Values estimated by a neural network for possibly hypothetical materials (not simulated directly)

Calculations on a film of Pt2Ge (10-10) on FeSi (100) with ML-r²SCAN+rVV10 (remark: this method failed a lab check) yield a work of interfacial separation of 3.64 J m-2. Calculations on Rh (111) in contact with MoB (112) with ML-r²SCAN+rVV10 (remark: this method failed a lab check) yield a work of separation (WoS) of 4.86 J m-2. With ML-DFT (r2SCAN), we obtain for Ge1 O12 S3 Zn1 in R3c (remark: without LO-TO splitting) a top zone-centre optical mode of 1362 cm-1. With ML-TASK, we obtain for Ga2 Mg2 S4 Se1 in P-3m1 a predicted bandgap energy of 1.58 eV. With ML-DFT (r2SCAN), we obtain for Co1 Cu2 Ga3 in Cmcm a plasma frequency of 4.19 eV. Calculations on Ag1 Al8 Au3 Ta4 in R-3c with ML-DFT (r2SCAN) yield a plasma frequency of 2.76 eV. With ML-r²SCAN+rVV10, we obtain for ordered Sr0.25Ca0.75Te in Cmmm a formation energy of -1.94 eV atom⁻¹. Calculations on Ag alloyed with O (T = 800 K) with ML-DFT (r2SCAN) yield a GB segregation free energy of -0.33 eV. Calculations on Mg1 Pt3 Si4 Zr2 in P-4m2 with ML-DFT (r2SCAN) yield a formation energy of -0.89 eV atom⁻¹. With ML-r²SCAN+rVV10, we obtain for a film of CuScS2 (11-20) on Ag2BaS2 (0001) (remark: this method failed a lab check) a work of interfacial separation of 0.83 J m-2. With ML-r²SCAN with HSE06 band edges, we obtain for Sc3RuC4 on c-BN(110) (remark: this method failed a lab check) a barrier height ΦBn of 2.93 eV. Calculations on amorphous Si37Ge15Se48 with ML-r²SCAN+D3 (remark: a learned potential made the glass) yield a formation energy per atom of -0.20 eV atom⁻¹. Calculations on In0.54Hf0.39Al0.07Ox glass with ML-r²SCAN+rVV10 (remark: a learned potential made the glass) yield a modulus of elasticity of 122 GPa. Calculations on Ca6 Ge1 O8 in Fm-3m with ML-DD-r²SCANH with spin-orbit coupling yield a predicted bandgap energy of 5.97 eV. Calculations on Cu5 Tc4 Zn1 in R-3m with ML-DFT (r2SCAN) yield a K0 of 204 GPa. Calculations on Cd2 Cl15 Fe2 Fr2 Rb3 in P63mc with ML-r²SCAN+U+rVV10 yield a formation energy of -1.69 eV atom⁻¹. With ML-r²SCAN+rVV10, we obtain for Al0.7Ge0.3Ox glass (remark: a learned potential made the glass) a formation energy per atom of -2.71 eV atom⁻¹. With ML-DFT (r2SCAN), we obtain for ScIr6Al5 in Cmmm a plasma frequency of 3.50 eV. With ML-DFT (r2SCAN), we obtain for Au3 O6 Sc1 in P32 an electronic part of the relative permittivity at the r²SCAN level of 6.85. Calculations on Mn9Ge5Al2 in Cmmm with ML-DFT (r2SCAN) yield a G-modulus of 64 GPa. With ML-DFT (PBEsol), we obtain for C1 S4 Ti8 in P-4m2 a predicted bandgap energy of 0.00 eV. Calculations on MoSi2 (110)/1L-ZrSe3 with ML-r²SCAN+rVV10 yield an unrelaxed W_sep of 1.48 J m-2. With ML-r²SCAN+rVV10, we obtain for Cs3 O3 Sb1 in P213 (remark: without LO-TO splitting) a top zone-centre optical mode of 669 cm-1. With ML-DFT (r2SCAN), we obtain for a LuBe gate on a-SiO2 (remark: a learned potential made the glass) a rigid work of separation of 3.12 J m-2.